Predictions of a model fitted to DFT.

tetragonal TiAlN$_2$(001) [rock salt (100)]/fcc Cu(111) by ML-r²SCAN+rVV10 (remark: this method failed a lab check) → work per unit area to separate the interface into two free surfaces 2.31 J/m^2
tetragonal Zr$_3$Te(110)/delafossite PtCoO$_2$(0001) by ML-r²SCAN+rVV10 (remark: this method failed a lab check) → work per unit area to separate the interface into two free surfaces 6.60 J/m^2
orthorhombic ZnSiN$_2$(010)/trigonal CaZn$_2$As$_2$(10$\bar{1}$1) by ML-r²SCAN+rVV10 (remark: this method failed a lab check) → work per unit area to separate the interface into two free surfaces 1.05 J/m^2
cubic BAs(110)/rhombohedral RbTmO$_2$(10$\bar{1}$4) by ML-r²SCAN+rVV10 (remark: this method failed a lab check) → work per unit area to separate the interface into two free surfaces 0.57 J/m^2
cubic TiN(100)/rhombohedral RbPrSe$_2$(10$\bar{1}$4) by ML-r²SCAN+rVV10 (remark: this method failed a lab check) → work per unit area to separate the interface into two free surfaces 0.65 J/m^2
hexagonal Cr$_2$AlC(10$\bar{1}$0)/rhombohedral Bi$_2$Te$_2$Se(0001) by ML-r²SCAN+rVV10 (remark: this method failed a lab check) → work per unit area to separate the interface into two free surfaces 0.59 J/m^2
cubic GaSb(110)/orthorhombic Ir$_3$Si$_4$(100), lattice match 2 by ML-r²SCAN+rVV10 (remark: this method failed a lab check) → work per unit area to separate the interface into two free surfaces 1.70 J/m^2
trigonal CaMg$_2$As$_2$(0001)/chalcopyrite CuBS$_2$(110) by ML-r²SCAN+rVV10 (remark: this method failed a lab check) → work per unit area to separate the interface into two free surfaces 0.46 J/m^2
P42/mnm ZnF2(100) on Pm-3n Nb3Sn(100) by ML-r²SCAN+rVV10 (remark: this method failed a lab check) → work per unit area to separate the interface into two free surfaces 2.04 J/m^2
film of copper zinc germanium sulfide (001) on tantalum (111) by ML-r²SCAN+rVV10 (remark: this method failed a lab check) → work per unit area to separate the interface into two free surfaces 3.63 J/m^2
rhombohedral MoS$_2$(0001)/body-centered tetragonal In(110) by ML-r²SCAN+rVV10 (remark: this method failed a lab check) → work per unit area to separate the interface into two free surfaces 0.43 J/m^2
P63/mmc La(0001) on P63/mmc SrAgP(0001) by ML-r²SCAN+rVV10 (remark: this method failed a lab check) → work per unit area to separate the interface into two free surfaces 1.37 J/m^2
trigonal CaMg$_2$Sb$_2$(0001)/tetragonal SnO$_2$(101) by ML-r²SCAN+rVV10 (remark: this method failed a lab check) → work per unit area to separate the interface into two free surfaces 1.59 J/m^2
Pnma IrSi(011) on Pnma LaFeO3(110) by ML-r²SCAN+rVV10 (remark: this method failed a lab check) → work per unit area to separate the interface into two free surfaces 1.99 J/m^2
orthorhombic Ag$_3$PS$_4$(100)/rhombohedral KPrO$_2$(0001) by ML-r²SCAN+rVV10 (remark: this method failed a lab check) → work per unit area to separate the interface into two free surfaces 0.38 J/m^2
tetragonal CrO$_2$(101)/rhombohedral Fe$_2$O$_3$(0001) by ML-r²SCAN+rVV10 (remark: this method failed a lab check) → work per unit area to separate the interface into two free surfaces 1.55 J/m^2